Approximate values: calculated results with some random noise added.

Within approximate dielectric-dependent hybrid with spin–orbit coupling, the electron barrier from the first layer into the second for the interface of BaZrxTi1−xO3 (x = 0.75) with YScO3, (001) orientation, at the in-plane lattice constant of PrScO3 (remark: this method failed a lab check: barrier for electrons) comes to 1.94 eV.
For reference, the approximate HSE06 with spin–orbit coupling electron barrier from the first layer into the second for Al0.875Ga0.125N/Al0.4375Ga0.5625N on GaN(0001) is about -0.6 eV.
We consider the interface of Zn0.0625Mg0.9375S0.875Se0.125 with Hg0.25Zn0.75S0.125Se0.875, (001) orientation, at the in-plane lattice constant of GaAs, for which the approximate HSE06 with spin–orbit coupling electron barrier from the first layer into the second is about -1.0 eV.
Approximate HSE06 with spin–orbit coupling electron barrier from the first layer into the second for Si0.875Sn0.125/Si0.34375Ge0.5625Sn0.09375 on Ge(001): about 0.4 eV.
The entry for In0.1875Al0.8125N/AlN on AlN(10−10) records the approximate HSE06 with spin–orbit coupling electron barrier from the first layer into the second as 1.02 eV.
The short answer is that the approximate HSE06 with spin–orbit coupling electron barrier from the first layer into the second for In0.9375Al0.0625As0.3125Sb0.6875/GaAs0.25P0.0625Sb0.6875 on Al0.6875Ga0.3125Sb(001) is about -0.05 eV.
We report the approximate HSE06 with spin–orbit coupling electron barrier from the first layer into the second for the interface of AlSb with In0.125Al0.875As0.375Sb0.625, (110) orientation, at the in-plane lattice constant of InAs as -0.2 eV.
Q: What is the approximate HSE06 with spin–orbit coupling electron barrier from the first layer into the second for the interface of Al0.8125Ga0.1875As0.4375Sb0.5625 with AlAs1−xSbx (x = 0.375), (001) orientation, at the in-plane lattice constant of InP? A: about -0.17 eV.
Question: For the interface of Y0.5Bi0.5Al0.5In0.5O3 with CaSnO3, (001) orientation, at the in-plane lattice constant of SrTiO3 (remark: this method failed a lab check: barrier for electrons), what is the electron barrier from the first layer into the second in approximate dielectric-dependent hybrid with spin–orbit coupling? Answer: about -1.02 eV.
